Values estimated by a neural network (not calculations)

CaInAlGe2 (space group Pmm2) / ML-r2SCAN meta-GGA / R at λ = 633 nm 49.3 %
intermetallic LaNi5Cu2 (space group Immm, No. 71) / ML-r2SCAN meta-GGA / Im ε_inter at ħω = 0.75 eV 60